Surrogate-model predictions.

With ML-HSE06 with spin–orbit coupling, we obtain for AlAs0.5Sb0.5/Zn0.3125Mg0.6875Se on InP(001) (remark: this method failed a lab check) an electron barrier from the first layer into the second of -0.24 eV.